Within ML-DFT (r2SCAN), an isolated Co impurity in cubic Mo [Im-3m] is found to have a heat of solution with respect to the pure elemental solute of 0.89 eV.

Within ML-DFT (r2SCAN), a neutral missing Se atom in orthorhombic Ba1 O4 Se1 [Cmce] (Se-rich) is found to have a formation energy of 6.19 eV.

amorphous Ti60Si40 oxynitride with 16% N was studied in ML-DFT (r2SCAN) (remark: a learned potential made the glass), where its ΔE<sub>f</sub> equals -2.61 eV per atom.

monoclinic B1 Rb1 S4 U1 [P2<sub>1</sub>/m] was studied in ML-DFT (r2SCAN), where its shear modulus equals 15.9 GPa.

monoclinic B2 O6 Ru1 Sr1 [C2] was studied in ML-DFT (r2SCAN), where its static dielectric constant equals 10.6.

a film of TiAl<sub>3</sub>(112) on BaO(100) was studied in ML-r²SCAN+rVV10 with HSE06 band edges (remark: this method failed a lab check), where its φ<sub>Bn</sub> equals 0.10 eV.

Interstitial Ge diffusion in orthorhombic Ge3 Ti2 [Cmce] (path: the easiest) was studied in ML-r²SCAN on a learned potential's paths, where its migration barrier E<sub>m</sub> equals 0.26 eV.

Within ML-DFT (r2SCAN), tetragonal Fe2 Pd1 Zr5 [I4/mcm] is found to have a plasma frequency of 2.22 eV.

Within ML-DFT-PBEsol, monoclinic C2 W1 Zr2 [C2/c] is found to have a formation energy from the elements of -0.63 eV per atom.

Within ML-r²SCAN+rVV10 with HSE06 band edges, Ga(010)/sinoite-type Si<sub>2</sub>N<sub>2</sub>O(110) is found to have a φ<sub>Bn</sub> of 4.02 eV.

Within ML-DFT (r2SCAN), orthorhombic B8 Ca1 Mg3 O16 [Pba2] is found to have a formation energy from the elements of -2.79 eV per atom.

Within ML-DFT (r2SCAN), Sr4TaSb3O14 [P1] is found to have a high-frequency dielectric constant ε<sub>∞</sub> of 3.92.

Within ML-DFT (r2SCAN), the (10-1) facet of monoclinic H8 Ir1 O8 Sr2 [P2<sub>1</sub>/c] is found to have a VBM depth below vacuum of 3.95 eV.

tetragonal As1 Ti1 Y1 [I4/mmm] was studied in ML-DFT (r2SCAN), where its predicted E<sub>g</sub> equals 0.00 eV.

Ba2Hg(BO3)2 [Pbca] was studied in ML-DFT (r2SCAN), where its shear modulus equals 20.9 GPa.

Within an ML model of a dielectric-dependent hybrid + SOC, β-Al0.75Ga1.25O3/β-Al1.5Ga0.5O3 on β-Al0.25Ga1.75O3(−201) (remark: this method failed a lab check) is found to have a barrier height for holes going from β-Al<sub>0.75</sub>Ga<sub>1.25</sub>O<sub>3</sub> to β-Al<sub>1.5</sub>Ga<sub>0.5</sub>O<sub>3</sub> of 0.26 eV.

The (10-12) facet of hexagonal N2 Pb1 Sc3 [P6<sub>3</sub>/mmc] was studied in ML-DFT (r2SCAN), where its electron work function equals 3.19 eV.

amorphous Si-Ca-Al-O (cation ratio Si:Ca:Al = 60:22:18) was studied in ML-r²SCAN with HSE06's shift (remark: a learned potential made the glass; this method failed a lab check), where its predicted Tauc bandgap E<sub>g</sub> equals 6.69 eV.

Within ML-r²SCAN with HSE06 band edges, Sm substituting for Hg in orthorhombic Be1 Hg1 S2 [Pna2<sub>1</sub>] (remark: further charges may be stable; 4f levels left out) is found to have an E(0/+1) - E<sub>VBM</sub> of 2.46 eV.

trigonal B1 Cs1 F6 Pb1 [P3] was studied in ML-PBE0, where its static dielectric constant equals 11.8.

Within ML-r²SCAN+rVV10 with HSE06 band edges, Pb(111)/olivine-type BeAl<sub>2</sub>O<sub>4</sub>(100) is found to have a φ<sub>Bn</sub> of 4.86 eV.

tetragonal Co2 Ga1 Nb2 [P4/mbm] was studied in ML-DFT (r2SCAN), where its plasma frequency equals 2.68 eV.

Within ML-DFT (r2SCAN), Ta3Pt on amorphous HfO2 (remark: a learned potential made the glass) is found to have an unrelaxed work of separation of 3.34 J/m^2.

Within ML-r²SCAN+U, monoclinic Fe1 In1 Mo1 O6 [P2<sub>1</sub>] is found to have a predicted E<sub>g</sub> of 2.05 eV.

Within ML-r²SCAN with HSE06 band edges, the PdZn–ZnO(0001) interface (remark: this method failed a lab check) is found to have a φ<sub>Bn</sub> of 0.15 eV.

amorphous zirconium-arsenic-selenium (26 at.% Zr, 6 at.% As and 68 at.% Se) was studied in ML-r²SCAN+rVV10 (remark: a learned potential made the glass), where its density ρ equals 4.95 g/cc.

Within ML-r²SCAN+rVV10, orthorhombic Ac2 Fr3 Li3 Pu3 Te12 [Pmm2] is found to have an electron effective mass of 9.4 m_e.

Within ML-r²SCAN+rVV10 with HSE06 band edges, the MgSe<sub>2</sub>(100)/MgF<sub>2</sub>(100) heterointerface is found to have a barrier height for holes going from MgSe<sub>2</sub> to MgF<sub>2</sub> of 5.84 eV.

hexagonal Co3 Ta1 [P6<sub>3</sub>/mmc] was studied in ML-DFT (r2SCAN) (remark: without LO-TO splitting), where its highest phonon wavenumber at q = 0 (without LO–TO splitting) equals 288 cm⁻¹.

Se substituting for Br in trigonal Br6 Rb1 Tl1 Zr1 [P-31c] was studied in ML-hybrid DFT (HSE06) (remark: further charges may be stable), where its E(-1/0) - E<sub>VBM</sub> equals 1.43 eV.

the a-SiO<sub>2</sub>/a-HfO<sub>2</sub> heterostructure with a ternary oxide interlayer of 75 cation% Ca and 25 cation% Lu was studied in ML-DFT (r2SCAN) (remark: a learned potential made the glass; this method failed a lab check; the HfO2 is largely crystalline), where its ΔV<sub>T</sub> equals -0.737 V.

Within ML-r²SCAN+rVV10, the SiO<sub>2</sub>(110) (I-42d)/TbNiSb(100) interface (remark: this method failed a lab check) is found to have a work of separation W<sub>sep</sub> of 1.96 J/m^2.